crystal & space group & system & functional & remark & result \\
\hline
MgAs2 & Pna21 & - & ML-r2SCAN meta-GGA & - & predicted smallest same-k valence-to-conduction gap with SOC 1.4 eV \\
AuF3 (gold trifluoride) & C2/m & - & ML-r2SCAN+rVV10 & - & energy offset of the second conduction band from the first 0.4 eV \\
Al-terminated Ti2AlN(0001)–In(101) interface & - & - & ML-r2SCAN+rVV10 & - & equilibrium interfacial distance d0 2.5 Å \\
NiMg2In8 & C2/m & - & ML-r2SCAN meta-GGA & - & lowest unscreened intraband plasma energy over electric-field directions 5.5 eV \\
Rb2USBr5 & I4mm & - & ML-r2SCAN+U shifted to the HSE06 gap & - & n∞ 1.9 \\
Ti2Mn3Co & P63/mmc & - & ML-r2SCAN meta-GGA & - & ν 0.19 \\
Al5P3Se3 & Pmm2 & - & ML-r2SCAN shifted to the HSE06 gap & - & birefringence at 589 nm 0.03 \\
TiRhPdIn & F-43m & - & ML-r2SCAN meta-GGA & - & absorptive part of the interband relative permittivity at 1 eV 25 \\
MgScCrS4 & Imma & - & ML-r2SCAN meta-GGA & - & shear wave velocity 3.3 km s⁻¹ \\
ThV2Ge3 & P213 & - & ML-r2SCAN meta-GGA & - & absorptive part of the interband relative permittivity at 1.5 eV 24 \\
CoPtGa2O6 & I41/acd & - & ML-r2SCAN+U shifted to the HSE06 gap & - & E_onset (direct absorption, α = 1/μm) 3.3 eV \\
YHfAs2 & R-3m & - & ML-r2SCAN meta-GGA & - & cohesive energy with SOC 5.4 eV/atom \\
FeGdMoO6 & P42nm & at 300 K & ML-r2SCAN+U & - & lattice thermal diffusivity αL 1.2 mm²/s \\
Tl3SbS3 & R3m & - & ML-r2SCAN+rVV10 & - & vibrational Helmholtz energy A_vib at 600 K -250 meV per atom \\
Zr3PdAg2InAl2 & Amm2 & - & ML-r2SCAN meta-GGA & - & maximum plasma frequency 3.2 eV \\
a-Fe74Al10W4Si12 (at.%) & - & - & ML-r2SCAN meta-GGA & a learned potential made the glass & mean coordination 13 \\